Rough figures, taken from calculations and perturbed at random

wurtzite GaN [P63mc], S_N substitutional defect adjacent to an empty N lattice site by approximate HSE06 (remark: S_N–v_N(+4) may not be converged; at or just beyond a band edge in HSE06) -> ε(+4/+2) above the valence band maximum -0.19 eV
NiSi2 [Fm-3m], vacancy-assisted Al on Ni sites (with V_Ni), fluorite-type by approximate r2SCAN (remark: In r2SCAN the search met a form with two or more host atoms on other elements' sites, 3.2 eV under the path's top) -> long-range migration barrier (in all three dimensions) 3.45 eV
wurtzite AlN, single S atom replacing N as a nearest neighbour of one N atom in an interstitial position by approximate HSE06 (remark: the host may rearrange around S_N–N_i(-2)) -> transition level above valence band (0/-2) 4.41 eV
β-Si3N4, C at a site normally held by Si and the C-on-N substitution side by side by approximate HSE06 -> transition level for +2/+1 relative to the VBM -0.38 eV
HfO2 [Pca21], silicon in place of one hafnium atom next to a H_i interstitial by approximate HSE06 -> binding energy (positive if they attract) (Si_Hf(0) + H_i(+1) → Si_Hf–H_i(+1)) 0.93 eV
Hf0.5Zr0.5O2 in hafnia's polar orthorhombic form, with Hf and Zr in alternate (001) planes, Al atom occupying a Zr site paired with Ti at a Hf site by approximate HSE06 (remark: the host may rearrange around Al_Zr–Ti_Hf(+1)) -> +1/0 level relative to the VBM 0.75 eV
wurtzite ZnO [P63mc], F occupying one O site paired with Si on the Zn sublattice at nearest-neighbour distance by approximate HSE06 (remark: F_O–Si_Zn(+1) has rearranged away from the named sites; at or just beyond a band edge in HSE06) -> transition level for +3/+1 relative to the VBM 3.19 eV
zinc-blende InP [F-43m], vacant In site as a nearest neighbour of one O atom in place of a host P atom by approximate HSE06 (remark: O_P–v_In(+4) can rearrange into a lower defect; the host may rearrange around O_P–v_In(+4); O_P–v_In(+2) can rearrange into a lower defect; O_P–v_In can rearrange into a lower defect; the host may rearrange around O_P–v_In(+2); at or just beyond a band edge in HSE06) -> energy of the +4/+2 transition below the conduction band bottom 1.15 eV